According to ML-r2SCAN+rVV10, a-Bi2O3-Al2O3 (molar ratio 67:33) (remark: a learned potential made the glass) has a ΔE_f of -1.9 eV atom⁻¹.